Estimates, from a fitted model

# ML-estimated volume per atom [Å³]; ML-estimated formation enthalpy [eV atom⁻¹]; ML-estimated θ_D [K]; ML-estimated temperature of fusion [K]; ML-estimated bulk modulus B [gigapascals]
InK$_{2}$Cl: 35.6, -1.07, 180, 806, 15.4
TaBr$_{2}$N: 24.1, -1.03, 150, 884, 28.5
Zn$_{9}$Cs$_{5}$SiAs$_{9}$: 25.8, -0.48, 220, 1283, 34.5
Hg$_{4}$Sn$_{2}$K$_{3}$: 31.8, -0.28, 130, 687, 21.4
Au$_{2}$BaSe$_{4}$: 26.7, -0.72, 150, 1011, 32.2
YAs$_{4}$O$_{8}$: 15.63, -1.92, 280, 902, 32.6
PrFe2BrO4: 14.89, -2.24, 350, 1582, 93
H2O2IF3: 12.33, -1.12, 220, 358, 17.8
Mn$_{4}$VBaO$_{7}$: 12.71, -2.34, 410, 1716, 108
Ag$_{2}$Ta$_{2}$Sb$_{6}$S$_{15}$: 22.6, -0.47, 220, 988, 35.0
BiLiHI$_{3}$O$_{10}$: 14.34, -0.77, 240, 770, 39.8
In$_{3}$Na$_{5}$F$_{14}$: 13.14, -2.90, 330, 1055, 45.7
P6$_{3}$22 V$_{3}$NiSe$_{6}$: 18.11, -0.77, 260, 1262, 76
InCl$_{5}$NSF$_{4}$: 22.0, -1.14, 150, 321, 9.6
CuPO$_{3}$Br: 15.90, -1.65, 260, 810, 24.6
Tm$_{2}$FCO$_{3}$: 12.92, -3.22, 360, 1768, 119
Nd3Sn13Pd4: 23.5, -0.61, 220, 1088, 78
V$_{3}$ZnRbO$_{9}$: 15.93, -2.31, 320, 1128, 40.1
GaHBr$_{2}$: 25.7, -0.63, 140, 289, 10.8
ScCr2LiH4O10: 10.99, -1.82, 400, 820, 42.2
AlBi2S4Cl: 23.2, -0.78, 220, 1069, 41.8
Ama2 Zr$_{3}$EuK$_{3}$O$_{9}$: 14.96, -3.27, 440, 1948, 108
Pr4S3O10F6: 13.54, -3.15, 350, 1233, 76
NiSbF5: 14.03, -2.28, 310, 860, 33.2
NaGaP2IO10: 13.47, -1.91, 380, 950, 44.3
Ga$_{3}$CoW: 14.35, -0.19, 330, 1270, 161
LiTaB2O6: 9.79, -2.80, 530, 1457, 95
Sr$_{3}$B$_{3}$Zn$_{2}$BrO$_{9}$: 13.66, -2.75, 380, 1541, 83
GaRbS$_{3}$: 26.7, -1.00, 200, 871, 20.5
R$\bar{3}$m Ir$_{12}$LaB$_{6}$: 12.89, -0.32, 330, 2082, 289
TlP$_{0.5}$H$_{10}$C$_{4}$Se$_{2}$I$_{0.5}$F$_{6}$: 13.14, -0.81, 170, 403, 10.7
La3InSn2Se8: 26.9, -1.42, 220, 1360, 55